According to ML-r2SCAN, AgBiMg₁₄ in Amm2, no. 38 has a plasma energy ħω_p of 4.79 eV.
At the ML-r2SCAN level, As₇Ge₈Si in P1, no. 1 shows an estimated bandgap energy of 0.00 eV.
At the ML-r2SCAN level, the (110) surface of In2YAlSb4 in I-4 shows an E_surf of 0.48 J/m².
At the ML-r2SCAN+rVV10 level, rhombohedral YOF(0001) on a cuprite Cu₂O(110) substrate, coincidence cell 3 (remark: this method failed a lab check) shows a work of separation W_sep of 0.67 J/m².
At the ML-HSE06+D3 level, Bi₂CdPb in Cmcm, no. 63 shows a formation enthalpy of 0.05 eV per atom.
According to ML-HSE06, SiTiCaSrOx glass (Si:Ti:Ca:Sr = 59:25:12:4) (remark: a learned potential made the glass) has an estimated band gap including tail states of 4.61 eV.
According to ML-r2SCAN+rVV10, monolayer ZrS3 on Pt3Sn(111) has an unrelaxed separation energy per unit area of 0.86 J/m².
According to ML-r2SCAN with HSE06's shift, GeSb glass (atomic ratio Ge:Sb = 20:80) (remark: a learned potential made the glass; this method failed a lab check) has an estimated Tauc gap energy E_T of 0.30 eV.
According to ML-r2SCAN, In–Ge–Te–S glass (6 at.% In, 12 at.% Ge, 7 at.% Te and 75 at.% S) (remark: a learned potential made the glass) has an ε_s of 8.3.
At the ML-r2SCAN level, amorphous Ge51Ga22Ba27 (remark: a learned potential made the glass) shows an ε_s of 19.1.
At the ML-r2SCAN+rVV10 level, CuAu(101) on NbSi2(11−21) (C40 structure) (remark: this method failed a lab check) shows a work of separation W_sep of 2.74 J/m².
According to an ML model of a dielectric-dependent hybrid + spin-orbit coupling, the interface of SrSnO₃ with BaTi₀.₇₅Sn₀.₂₅O₃, (001) orientation, at the in-plane lattice constant of BaSnO₃ (remark: this method failed a lab check) has a ΔE_c (BaSn₀.₂₅Ti₀.₇₅O₃ relative to SrSnO₃) of -0.04 eV.
According to ML-r2SCAN+rVV10 with HSE06 band edges, monolayer h-BN on NbSe2 (remark: this method failed a lab check) has an n-type barrier height of 3.99 eV.
According to ML-DD-RSH-CAM, K replacing Ba in hexagonal perovskite Ba₅O₁₅Ta₄ (remark: further charges may be stable) has an ε(0/−) − E_v of 1.53 eV.
At the ML-r2SCAN+rVV10 with HSE06 band edges level, a Pb(001) coating on SnO₂(110) shows an n-type barrier height of -0.48 eV.
According to ML-r2SCAN+rVV10 with HSE06 band edges, ML InSe on a HfTe₂ electrode (remark: this method failed a lab check) has an n-type barrier height of 0.81 eV.
At the ML-r2SCAN+D3 level, amorphous Ge42Te28S30 (remark: a learned potential made the glass) shows an estimated band gap E_g excluding band-tail states of 1.27 eV.
According to ML-HSE06, MoO₆Ra₂Y in P2₁/c, no. 14 has an estimated bandgap energy of 1.11 eV.
According to ML-r2SCAN+rVV10, amorphous Zn51W26Sn23 oxide (remark: a learned potential made the glass) has a formation energy E_f of -1.88 eV per atom.
At the ML-r2SCAN+U level, Mn₂O₆Se in Pbcm, no. 57 shows a CBM effective mass of 1.66 m_0.
At the ML-r2SCAN level, Sr2Au7Ge in P-4m2 shows a plasma energy ħω_p of 4.21 eV.
According to an ML model of the study of adsorption in HSE06 (starting from r2SCAN's structures), O₄SnTi(131) surface in Cmmm, no. 65 has an O adsorption energy (HSE06) of 3.11 eV.
At the ML-HSE06 level, ordered YAl₀.₅Ga₀.₅S₂ in P3̄m1, no. 164 shows an estimated bandgap energy of 1.23 eV.
According to ML-r2SCAN, the Tb/AlGaAs₂(110) interface has an interfacial energy per unit area (γ_int) of -2.91 J/m².
At the ML-r2SCAN level, Na₃O₃Sb in I4̄3m, no. 217 (at 300 K) shows a κ_L (isotopically pure) of 2.96 W/m-K.
According to ML-r2SCAN+U, a neutral vacancy on the Ga sublattice in Ga₂HgO₄ in Pnma, no. 62 (Ga-rich) has a defect formation energy of 8.80 eV.
According to ML-r2SCAN+rVV10, bilayer SnCu2S4 (remark: this method failed a lab check) has an ideal work of separation of 0.370 J/m².
At the ML-r2SCAN+rVV10 level, a NiAl(110) coating on Mo₂C(111) (remark: this method failed a lab check) shows a work of separation W_sep of 3.02 J/m².
At the ML-r2SCAN level, SrZnV2O7 in P-1 shows a static relative permittivity of 11.8.
At the ML-HSE06 level, antisite Si on the Se sublattice in Ag₂HgSe₄Si in I4̄, no. 82 (remark: further charges may be stable) shows an ε(0/−) − E_v of 0.91 eV.
According to ML-r2SCAN+rVV10 with HSE06 band edges, orthorhombic CuSbS₂(001) deposited on cubic SrSe(100), coincidence cell 2 has a ΔE_v (CuSbS₂ relative to SrSe) of -0.04 eV.
According to ML-r2SCAN+rVV10 with HSE06 band edges, F on Se's site in Rb4Th2(P2Se6)3 in P-1 (in the growth that favours it most) (remark: further charges may be stable) has a ΔH_f (E_F = E_VBM + E_g/2) of 1.14 eV.